- BaNaPd (space group Cm): ML-DFT (r2SCAN) plasma frequency 2.2 eV
- MgPd on CdSe(0001): ML-DFT (r2SCAN) γ_int 0.1 J m-2
- amorphous arsenic-antimony-sulfur (47 at.% As, 18 at.% Sb and 35 at.% S): ML-r2SCAN+D3 (remark: a learned potential made the glass) ΔE_form 0.0 eV per atom
- cubic ThN(100) on trigonal TiS2(0001): ML-r2SCAN+rVV10 with HSE06 band edges (remark: this method failed a lab check) n-SBH 0.2 eV
- amorphous phosphorus-tellurium-selenium (37 at.% P, 21 at.% Te and 42 at.% Se): ML-r2SCAN+rVV10 (remark: a learned potential made the glass) mass per unit volume 4.2 g cm⁻³
- C3Hf3SnSr (space group C2/c): ML-DFT (r2SCAN) plasma frequency 3.5 eV
- cubic NiAl(111) on top of cubic CsHgF3(100): ML-r2SCAN+rVV10 (remark: this method failed a lab check) ideal work of separation 3.3 J m-2
- La2Ni2Sb (space group P4/mbm), (110) surface: an ML model of the study of adsorption in HSE06+D4 (starting from r2SCAN's structures) CO adsorption energy (HSE06+D4) -2.3 eV
- amorphous Ge49As18Te22S11: ML-r2SCAN+rVV10 (remark: a learned potential made the glass) per-atom formation energy 0.0 eV per atom
- ScVZn4 (space group F-43m): ML-DFT (r2SCAN) elastic shear modulus 70 GPa
- Ge12H8InN2O6 (space group P2_1): ML-r2SCAN+rVV10 hole mass 2.1 m_e
- GeNi (space group P6_3/mmc), (10-11) surface: ML-DFT (r2SCAN) electron work function 4.7 eV
- As4MgSi2Zn (space group I-4), substitutional lithium on the zinc site: ML-r2SCAN with HSE06 band edges (remark: further charges may be stable) ε(0/-) − E_v 0.0 eV
- Se7Sr6 (space group P2_1/m), neutral vacant strontium site, Sr-rich: ML-r2SCAN+rVV10 E_form 6.8 eV
- fcc Ag(111) on top of marcasite-type NiSb2(010): ML-r2SCAN+rVV10 (remark: this method failed a lab check) ideal work of separation 1.5 J m-2
- B22F11H4O2Pb (space group P-1): ML-r2SCAN+rVV10 hole mass 4 m_e
- CdLi2O4Ti (space group I-42m), cadmium self-interstitial, at the defect's most favorable μ limit: ML-r2SCAN with HSE06 band edges (remark: further charges may be stable) formation energy with the Fermi level at midgap 1.8 eV
- BaF6Mo (space group P-1), T = 300 K: ML-r2SCAN+U lattice thermal conductivity κ_l in the absence of isotopic disorder 1.6 W/(m·K)
- In0.125Ga0.875As0.6875Sb0.3125–Ga0.5625In0.4375P heterointerface, pseudomorphic on Si0.25Ge0.75(001): ML-HSE06 + SOC (remark: this method failed a lab check) conduction band lineup (In0.4375Ga0.5625P measured from In0.125Ga0.875As0.6875Sb0.3125) 0.2 eV
- In2Mo3O12SbSc (space group P1): ML-r2SCAN+rVV10 average electron effective mass 3 m_e
- Hg0.5Cd0.5Se0.6875Te0.3125–Ga0.125In0.875As heterointerface, pseudomorphic on GaSb(001): ML-HSE06 + SOC (remark: this method failed a lab check) valence band lineup (Hg0.5Cd0.5Se0.6875Te0.3125 measured from In0.875Ga0.125As) -0.1 eV
- Ga2Gd3La6Ni7 (space group P2/m): ML-DFT (r2SCAN) K_0 56 GPa
- BiRh2Te3 (space group Pm): ML-DFT (r2SCAN) ΔE_f -0.4 eV per atom
- AuIn4MnTi7 (space group P4mm): ML-DFT (r2SCAN) plasma frequency 2.7 eV
- TiSi on amorphous HfO2: ML-DFT (r2SCAN) (remark: a learned potential made the glass; this method failed a lab check) effective gate work function φ_m,eff 3.7 eV
- Mg5STe4 (space group C222), substitutional nitrogen on the tellurium site: ML-hybrid DFT (HSE06) (remark: further charges may be stable) ε(0/-) − E_v 0.5 eV
- amorphous Ge32Si6Se55S7: an ML model of a learned potential density (d) 4.0 g cm⁻³
- Ag2FeAlTi4O12 (space group C2): ML-hybrid DFT (HSE06) ΔE_f -2.5 eV per atom
- amorphous Al64Zr31Sn5 oxide: ML-r2SCAN+rVV10 (remark: a learned potential made the glass) E 149 GPa
- β-Al0.5In0.25Ga1.25O3–β-Al1.25In0.25Ga0.5O3 heterointerface, pseudomorphic on β-Al0.75In0.25GaO3(001): an ML model of a dielectric-dependent hybrid + SOC (remark: this method failed a lab check) valence band lineup (β-Al0.5In0.25Ga1.25O3 measured from β-Al1.25In0.25Ga0.5O3) 0.3 eV
- B6GdNi12 (space group R-3m), (0001) surface: ML-DFT (r2SCAN) specific surface energy 2.2 J m-2
- Sb3ScSe6 (space group P2_1/m), (10-1) surface: ML-r2SCAN+rVV10 ionisation energy 4.9 eV